Estimates for ideal, clean interfaces

formula & functional & remark & result \\
\hline
Ti2Se(110)/cubic ZnS(110) stack & estimated r2SCAN+rVV10 & this method failed a lab check: work of separation & work of separation (WoS) 2.12 J/m^2 \\
Pd4Se(110)/Cu2ZnSnS4(100) stack & estimated r2SCAN+rVV10 & this method failed a lab check: work of separation & work of separation (WoS) 2.23 J/m^2 \\
P4132 Nb3Al2C(100) on Pca21 ZrO2(100) & estimated r2SCAN+rVV10 & this method failed a lab check: work of separation & work of separation (WoS) 2.22 J/m^2 \\
CoAl(110) deposited on YTaO4(010) & estimated r2SCAN+rVV10 & this method failed a lab check: a work of adhesion's change between two substrates & interfacial cleavage energy 0.83 J/m^2 \\
LaMg(100)/Cu2WS4(001) stack & estimated r2SCAN+rVV10 & this method failed a lab check: work of separation & work of separation (WoS) 2.02 J/m^2 \\
CsCl(110)/InGaO3(0001) stack & estimated r2SCAN+rVV10 & - & work of separation (WoS) 0.42 J/m^2 \\
P2/c ScNbO4(110) on I4/mmm Ba2ZrS4(001) & estimated r2SCAN+rVV10 & - & work of separation (WoS) 0.81 J/m^2 \\
W(110) deposited on AlF3(10−10) & estimated r2SCAN+rVV10 & this method failed a lab check: a work of adhesion's change between two substrates & interfacial cleavage energy 0.91 J/m^2 \\
Al3Sc(111) deposited on Ta2O5(110) & estimated r2SCAN+rVV10 & this method failed a lab check: a work of adhesion's change between two substrates & interfacial cleavage energy 1.35 J/m^2 \\
Sr2Ru3O10(100)/Hf2Si(101) stack & estimated r2SCAN+rVV10 & - & work of separation (WoS) 3.43 J/m^2 \\
R-3m KErS2(10-14) on F-43m SiGe(110) & estimated r2SCAN+rVV10 & - & work of separation (WoS) 0.78 J/m^2 \\
I4/mmm Pa(110) on Pnma K2SO4(100) & estimated r2SCAN+rVV10 & this method failed a lab check: work of separation & work of separation (WoS) 0.91 J/m^2 \\